Estimates, from a fitted model

For each compound: ML-estimated energy gap [electronvolts]; ML-estimated Debye temperature Θ_D [K]; ML-estimated static relative permittivity; ML-estimated thermal conductivity λ [W/(m K)]; ML-estimated mean atomic volume [Å³]
ZnCd3(SCl2)2: 3.27 200 9.1 1.0 24
Fe2KNdO5: 1.89 445 21.3 4.1 12.8
ZrNiF6: 5.64 336 5.8 3.0 14.4
La4MnO4S4: 2.07 300 19.7 2.1 19.0
MgSi0.99Ge0.01P2: 2.24 443 10.5 17 21
K0.6Cs0.4Cl: 8.23 182 5.4 1.6 34
CuCl0.03Br0.97: 3.01 162 7.2 0.9 23
Sc0.8Lu0.2RhO3: 1.86 484 15.5 4.6 10.6
AgBaLaSSe2: 2.31 223 14.6 0.9 27
Ca2SnGe0.95Si0.05P4: 1.65 296 17.2 3.7 24
BaO5RuSr2: 0.87 360 17.6 1.7 15.1
Cu0.3072Li0.0128Bi2Se3: 0.66 160 58 0.65 28
AgGa0.4Al0.6Se2: 2.26 206 8.8 0.60 24
BrN: 3.26 117 4.48 2.0 28
In0.23Ga1.77HgSe4: 1.89 202 12.6 1.1 26
Cu1.96Zn0.99Ge0.28Sc0.74Se3.9Te0.1: 1.39 247 11.8 1.4 22
Fe4S7Sn: 0.53 347 18.0 2.6 18.2
HfOSe: 2.48 312 17.5 4.2 16.5
AsFeP: 0.22 604 31.8 13 14.0
Lu0.7Pr0.3VO4: 3.49 394 11.2 5.9 13.6
AgErS2: 2.50 223 14.6 1.1 22
Zn2Ga2Se5: 2.34 242 10.5 3.3 23
RbHo2Cu2.8Tl0.2S5: 1.92 264 14.0 1.0 21
Ir0.38Co0.62O2: 0.45 478 16.8 17 9.9
V1.96P0.04O5: 2.20 453 18.6 3.7 12.8
KMn0.09Ca1.91Nb3O10: 3.11 456 39.5 1.9 13.7
BMnO5V: 1.87 500 11.8 3.3 10.9
Na0.5Si0.02Ge0.98Pb1.75S4: 2.07 195 34.3 0.60 25
AsNa2: 0.76 276 12.8 1.6 25
FK3O4W: 5.05 247 7.3 1.1 18.1
Zr0.85Sn0.15Mo2O8: 3.15 356 11.6 3.0 16.3
Li3.8Na0.2WO5: 4.12 483 13.8 2.3 9.2